Estimates from a network trained on simulations for possibly hypothetical materials (not simulated directly)

MgNi3(CO3)4 (space group P1, triclinic); ML-r2SCAN+U; hole mass: 6.9 m_e